orthorhombic MnPF₅ [#63] / ML-r2SCAN+U / estimated least direct gap 4.82 eV
H2SO4 [P212121] / ML-r2SCAN+rVV10 / longitudinal sound speed 3.88 km/s
cubic Mn₇Ni₈Be intermetallic [#221] / ML-OFR2 / volume 11.2 Å³/atom
rhombohedral HgPtF₆ (mercury platinum fluoride) [#148] / ML-DFT-r2SCAN / hole density of states mass 9.7 m_e
monoclinic NaAlCr₂O₈ (sodium aluminum chromium oxide) [#15] / ML-r2SCAN shifted to the HSE06 gap / refractive index at 589 nm 2.09
monoclinic AlCr₂O₈(NO₂) [#12] / ML-r2SCAN+U+rVV10 shifted to the HSE06 gap / onset of direct absorption at 10 per μm 3.88 eV
orthorhombic LaPd₆Si₃ (lanthanum palladium silicide) [#51] / ML-DFT-r2SCAN / reflectance (633 nm) 55.6 %
tetragonal La₂NiAl₂ intermetallic [#127] / ML-DFT-r2SCAN / width of hyperbolic range 0.000 eV
tetragonal Mn₄Zn₄Ir₂Pd₁₁ intermetallic [#139] / ML-DFT-r2SCAN / mean interband ε2 from 800 to 2500 nm 51.6
interface between Ni(111) and Zr-terminated CaZrO₃(010) (orthorhombic perovskite structure) / ML-r2SCAN+rVV10 (remark: this method failed a lab check) / work of adhesion (at most twice the metal's surface energy) 1.64 J/m²
cubic TaIr₃(111) on trigonal Mg₄Ta₂O₉(0001) / ML-r2SCAN+rVV10 with HSE06 band edges (remark: this method failed a lab check) / hole barrier 3.50 eV
monoclinic Pa₂CdSe₆ (protactinium cadmium selenide) [#12] / ML-r2SCAN+rVV10 / elastic constant (C12) 23 GPa